Predictions of a model fitted to DFT for possibly hypothetical materials (not first-principles results)

| compound | functional | result |
|---|---|---|
| R-3c RhF3(10-14) on Pbcn MgNb2O6(010) | ML-r2SCAN+rVV10 with HSE06 band edges | band offset VBM(RhF3) − VBM(MgNb2O6) 1.03 eV |
| cubic ZnGa2O4(111)/orthorhombic Ag2GeS3(100) heterostructure | ML-r2SCAN+rVV10 with HSE06 band edges | band offset VBM(ZnGa2O4) − VBM(Ag2GeS3) -1.22 eV |